Estimated by a model fitted to DFT

4H-SiC [No. 186], Pd-Pd pair (Pd_{C}–Pd_{C}) / ML-HSE06 hybrid DFT / complex binding energy for (Pd_{C}–Pd_{C})^+1 from Pd_{C}^0 + Pd_{C}^+1 (isolated defects minus complex) 1.18 eV
HfO2 [Pca21], F on O's site next to S on O's site / ML-HSE06 hybrid DFT / complex binding energy for (F_{O}–S_{O})^+1 from F_{O}^+1 + S_{O}^0 (isolated defects minus complex) 0.22 eV
diamond cubic Si, As-B pair (As_{Si}–B_{Si}) / estimated HSE06 hybrid DFT / complex binding energy for (As_{Si}–B_{Si})^0 from As_{Si}^+1 + B_{Si}^-1 (isolated defects minus complex) 0.37 eV
α-Al2O3 [R-3c], Cu on Al's site next to Sn on Al's site / estimated HSE06 hybrid DFT / complex binding energy for neutral pair from neutral constituents (isolated defects minus complex) 5.16 eV
α-GaN, Ag-C pair (Ag_{Ga}–C_{Ga}) / surrogate HSE06 hybrid DFT / complex binding energy for (Ag_{Ga}–C_{Ga})^0 from Ag_{Ga}^-1 + C_{Ga}^+1 (isolated defects minus complex) 1.45 eV
monoclinic Ga2O3, Sn-Y pair (Sn_{Ga}–Y_{Ga}) / ML-predicted HSE06 hybrid DFT / complex binding energy for (Sn_{Ga}–Y_{Ga})^+1 from Sn_{Ga}^+1 + Y_{Ga}^0 (isolated defects minus complex) -0.03 eV
baddeleyite (ZrO2), substitutional F impurity at the O site adjacent to a vanadium interstitial / ML-predicted HSE06 hybrid DFT / complex binding energy for (F_{O}–vanadium_{i})^-1 from F_{O}^0 + vanadium_{i}^-1 (isolated defects minus complex) 0.55 eV